ML-r²SCAN predicts that a neutral O-site vacancy (V_O) in BiAl(BO3)2 (P-31c) (O-rich) has a defect formation enthalpy ΔH_f of 5.99 eV.
ML-r2SCAN+rVV10 predicts that a neutral Zn-site vacancy (V_Zn) in Ba2AgZn7 (Amm2) (Zn-rich) has a defect formation enthalpy ΔH_f of 0.50 eV.